Please note that all values here are machine-learned estimates of the indicated method's results, not actual calculations or measurements. Some random noise has been added.

The surrogate r2SCAN segregation energy for the N interstitial at the Si(111) face beneath a layer of BeAu (remark: an idealized interface) is -1.1 eV.
Note on the Ru_i defect at the interface that Ge(001) forms with alpha-FeSi2 (remark: an idealized interface): segregation energy (best interface site versus semiconductor bulk, negative values favour pile-up) with surrogate r2SCAN is -3.3 eV.
Note on interstitial Co at the amorphous Ga0.7La0.3O1.5/Si(001) interface (remark: an idealized interface; a learned potential made the glass): bulk-to-interface segregation energy with surrogate r2SCAN is 0.2 eV.
The predicted interface segregation energy for an interface between VGe2 and Si(111) containing the N_i defect (remark: an idealized interface), using surrogate r2SCAN, is -1.7 eV.
For YSb on Si(001) with one Ge atom in place of a host Si atom at the interface (remark: an idealized interface), the segregation energy per dopant atom expected from surrogate r2SCAN is -0.3 eV.
The value we adopt for the surrogate r2SCAN dopant segregation energy of an interstitial Zr atom at the ScPd2Ga/Si(001) interface (remark: an idealized interface) is -2.2 eV.
The bulk-to-interface segregation energy that surrogate r2SCAN assigns to the Ag/Ge(001) heterointerface hosting one Ga atom in place of a host Ge atom (remark: an idealized interface) is -0.4 eV.
Checked the surrogate r2SCAN dopant segregation energy (positive if the dopant prefers the semiconductor interior to every interface site) for the H interstitial at the buried interface of HfRh-covered Si(001) (remark: an idealized interface) and got about -1.75 eV.
